Estimates for ideal, clean interfaces

Compound & Method & Work of separation [J/m²] \\
\hline
TaP(103)/HoMg(110) interface & ML-predicted r²SCAN+rVV10 & 2.72 \\